Surrogate-model predictions

Crystal; Functional; Remark; Work of separation [J/m²]
P-3m1 Ge₂Sb₂Te₅(0001) on top of P-1 CaGe₂O₅(10-1); ML-estimated r²SCAN+rVV10; -; 0.43
Pbam Ru5Si3(100) on P4/nmm LaSF(001); ML-estimated r²SCAN+rVV10; this method failed a lab check: work of separation; 1.75
Pmmn Ag₃Sn(100) on top of P6₃22 BaAl₂O₄(0001); ML-estimated r²SCAN+rVV10; this method failed a lab check: work of separation; 0.83
Cmcm VB(010) on Fm-3m InTe(111); ML-estimated r²SCAN+rVV10; -; 2.48
I-4 Ni3P(110) on R-3m TlBiS2(10-14); ML-estimated r²SCAN+rVV10; this method failed a lab check: work of separation; 1.35
Pm-3n Nb₃Au(100) on top of Fd-3m HfMo₂(100); ML-estimated r²SCAN+rVV10; -; 5.6
Fm-3m Ir(110) on top of P-4m2 InGaAs₂(112) [zincblende (110)]; ML-estimated r²SCAN+rVV10; this method failed a lab check: work of separation; 3.22
Im-3m Nb(100) on top of Pa-3 SrN₂O₆(100); ML-estimated r²SCAN+rVV10; this method failed a lab check: work of separation; 4.72